Estimated by a model fitted to DFT

Compound; Functional; Remark; Result
Te4O9 (0001) with a PrBr3 (10-10) overlayer; estimated r²SCAN+rVV10; -; separation work 0.2 J/m^2
Ag2MoO4 (110) with a CaF2 (110) overlayer; estimated r²SCAN+rVV10; -; separation work 0.7 J/m^2
tetragonal MoO2 (101) with a Pd4S (100) overlayer; estimated r²SCAN+rVV10; -; separation work 2.4 J/m^2
CdGeAs2 (100) with a ZnIn2Se4 (100) overlayer; estimated r²SCAN+rVV10; -; separation work 0.8 J/m^2
Fm-3m Ir(110) on Fd-3m ZnCr2O4(100); estimated r²SCAN+rVV10; this method failed a lab check: work of separation; separation work 2.3 J/m^2
interface between Sb (0001) and Cu2O (111) (cuprite type); estimated r²SCAN+rVV10; this method failed a lab check: a work of adhesion's change between two substrates; ideal work of separation (W_sep) 0.9 J/m^2
LiF (100) with a CuS2 (100) overlayer; estimated r²SCAN+rVV10; this method failed a lab check: work of separation; separation work 0.3 J/m^2
BaTe3 (100) with a rhombohedral Ga2O3 (10-11) overlayer; estimated r²SCAN+rVV10; -; separation work 0.9 J/m^2